C-Ge-Pt-H glass (18 at.% Ge, 14 at.% Pt and 4 at.% H, balance C, mass density 2.925 g cm⁻³) / ML-r2SCAN+rVV10 (remark: a learned potential made the glass) / Young's modulus: 305 GPa
Al0.5Ga0.5Sb/In0.5Al0.5As0.9375Sb0.0625 on InAs(001) / ML-HSE06+SOC (remark: this method failed a lab check) / electron barrier from the first layer into the second: -0.73 eV
Sr3ZnTi4O12 (C2), (20-3) surface / ML-r2SCAN+rVV10 / ionization potential: 6.11 eV
Ni2Ga3 contact on InAlAs2(110) / ML-DFT (r2SCAN) / interface energy: 1.07 J/m²
Ag3MnBr8 (P63mc) / ML-r2SCAN+U+rVV10 / predicted band gap: 0.00 eV
Rb2S (Fmm2) / ML-G0W0 with spin-orbit coupling / predicted band gap: 3.80 eV
AgMg(110) in contact with LaInO3(100) / ML-r2SCAN+rVV10 (remark: this method failed a lab check) / work of separation: 1.63 J/m²
LiTbSe2 (R-3m) / ML-DFT (r2SCAN) / shear modulus: 26.9 GPa